Estimates, from a fitted model

ML-estimated formation energy [eV/atom]
Al2 O5 Rb4: -2.49
Gd3Al6HO14: -3.47
RbYbEu2F10: -4.00
La1 Pb1: -0.74
Na2 O3 Ti1: -2.68
Cu2 S4 Si1: -0.52
Br7 Fe2 Tl1: -0.76
C4 Ge1 [P63/mmc, #194]: 0.30
B1 Cs1 H2 O3: -1.90
F5 Sr1 Y1: -4.37
Sb2 Sr1 Te4 [R-3m, #166]: -0.58
Ho2 O2 Te1: -3.27
H2 Hg2 S5 Si1: -0.39
C6 Ru23: 0.08
F2 Y1: -3.74
Zr0.86Cd0.14O2: -3.53
EuSO4: -2.55
TaF4: -3.08
Br2 I1 K1 [Pnma, #62]: -1.09
Ce5Rh2: -0.53
Fe2 Ru9 Yb1: -0.03
H2 I1 Na1 O1: -1.20
FeS1.28Se0.05 [C2/m]: -0.55
Hf2 Mn1 Ni1: -0.36